compound & symmetry & system & functional & remark & result \\
\hline
Sc₂Se₃O₁₂ & P3̄ & substitutional vanadium impurity at the Sc site, at the allowed chemical potentials that minimize its formation energy & ML-r²SCAN with HSE06 band edges & further charges may be stable & ΔHf (EF = E_VBM + Eg/2) 0.89 eV \\
Cu2HgGeS4 & Pmn21 & F on S's site, in the growth that favours it most & ML-r²SCAN with HSE06 band edges & further charges may be stable & ΔHf (EF = E_VBM + Eg/2) 0.90 eV \\
Sr₂AcSbO₆ & R3̄ & Zr_Ac, at the allowed chemical potentials that minimize its formation energy & ML-r²SCAN with HSE06 band edges & further charges may be stable & ΔHf (EF = E_VBM + Eg/2) 0.66 eV \\
Sr₂MgWO₆ (strontium magnesium tungsten oxide) & P2₁/c & V_W, at the allowed chemical potentials that minimize its formation energy & ML-r²SCAN with HSE06 band edges & further charges may be stable & ΔHf (EF = E_VBM + Eg/2) 7.16 eV \\
CuMg2BS4 & I-4 & S vacancy, in the growth that favours it most & ML-r²SCAN with HSE06 band edges & further charges may be stable & ΔHf (EF = E_VBM + Eg/2) 3.26 eV \\
BeAl₂O₄ (beryllium aluminum oxide) & Fd3̄m & Clᵢ & an ML model of the study of a defect (r²SCAN+rVV10, against HSE06's band edges) & further charges may be stable & defect formation enthalpy at mid-gap EF under the growth conditions most favourable to the defect 8.67 eV \\
Zn₃MgO₄ (zinc magnesium oxide) & P1̄ & Zn_Mg, at the allowed chemical potentials that minimize its formation energy & ML-r²SCAN with HSE06 band edges & further charges may be stable & ΔHf (EF = E_VBM + Eg/2) -0.01 eV \\
InPS₄ & P4̄2c & Hᵢ, at the allowed chemical potentials that minimize its formation energy & ML-r²SCAN+rVV10 with HSE06 band edges & further charges may be stable & ΔHf (EF = E_VBM + Eg/2) 1.50 eV \\
SrGeF₆ & R3̄m & K_Sr, at the allowed chemical potentials that minimize its formation energy & ML-r²SCAN with HSE06 band edges & further charges may be stable & ΔHf (EF = E_VBM + Eg/2) -1.25 eV \\
Zn₄TeSe₃ & R3m & V_Te, at the allowed chemical potentials that minimize its formation energy & ML-r²SCAN+rVV10 with HSE06 band edges & further charges may be stable & ΔHf (EF = E_VBM + Eg/2) 1.31 eV \\
KScMo2O8 & P-3m1 & As on Sc's site, in the growth that favours it most & ML-r²SCAN with HSE06 band edges & further charges may be stable & ΔHf (EF = E_VBM + Eg/2) 0.32 eV \\
RbCuUS₃ (rubidium copper uranium sulfide) & Cmcm & Sᵢ, at the allowed chemical potentials that minimize its formation energy & ML-r²SCAN+rVV10 with HSE06 band edges & further charges may be stable & ΔHf (EF = E_VBM + Eg/2) 1.42 eV \\
Rb2CdCl4 & I4/mmm & interstitial Cl, in the growth that favours it most & ML-r²SCAN+rVV10 with HSE06 band edges & further charges may be stable & ΔHf (EF = E_VBM + Eg/2) 0.66 eV \\
Fe2HfSe4 & P-1 & interstitial Se, in the growth that favours it most & ML-r²SCAN+rVV10 with HSE06 band edges & further charges may be stable & ΔHf (EF = E_VBM + Eg/2) 1.69 eV \\
WTe₂ (tungsten telluride) & P6₃/mmc & O_Te, at the allowed chemical potentials that minimize its formation energy & ML-r²SCAN+rVV10 with HSE06 band edges & further charges may be stable & ΔHf (EF = E_VBM + Eg/2) 1.18 eV \\
K₂RhF₈ (potassium rhodium fluoride) & C2/m & Rh_F, at the allowed chemical potentials that minimize its formation energy & ML-r²SCAN with HSE06 band edges & further charges may be stable & ΔHf (EF = E_VBM + Eg/2) 2.52 eV \\
Mg₃V₂O₈ (magnesium vanadium oxide) & Cmce & Va_O, at the allowed chemical potentials that minimize its formation energy & ML-r²SCAN with HSE06 band edges & further charges may be stable & ΔHf (EF = E_VBM + Eg/2) 1.74 eV \\
YInTe3 & Cmc21 & Te vacancy, in the growth that favours it most & ML-r²SCAN+rVV10 with HSE06 band edges & further charges may be stable & ΔHf (EF = E_VBM + Eg/2) 1.59 eV \\
CaZn₃Se₄ (calcium zinc selenide) & P4̄3m & Hᵢ & an ML model of the study of a defect (r²SCAN+rVV10, against HSE06's band edges) & further charges may be stable & defect formation enthalpy at mid-gap EF under the growth conditions most favourable to the defect 1.53 eV \\
BaAl₂O(BO₃)₂ & R32 & Hᵢ, at the allowed chemical potentials that minimize its formation energy & ML-r²SCAN with HSE06 band edges & further charges may be stable & ΔHf (EF = E_VBM + Eg/2) 1.34 eV \\
Mg₈HgZn₃Te₁₂ (magnesium mercury zinc telluride) & P1 & Hg_Mg, at the allowed chemical potentials that minimize its formation energy & ML-r²SCAN with HSE06 band edges & further charges may be stable & ΔHf (EF = E_VBM + Eg/2) 0.02 eV \\
Ba₂Gd₂O₅ (barium gadolinium oxide) & C2/m & Ba_Gd, at the allowed chemical potentials that minimize its formation energy & ML-r²SCAN with HSE06 band edges & further charges may be stable & ΔHf (EF = E_VBM + Eg/2) 0.40 eV \\
YAlTe₃ (yttrium aluminum telluride) & Pnma & substitutional vanadium impurity at the Y site, at the allowed chemical potentials that minimize its formation energy & ML-r²SCAN with HSE06 band edges & further charges may be stable & ΔHf (EF = E_VBM + Eg/2) 0.64 eV \\
ScBO3 & P21 & Sc vacancy, in the growth that favours it most & ML-r²SCAN with HSE06 band edges & further charges may be stable & ΔHf (EF = E_VBM + Eg/2) 1.64 eV \\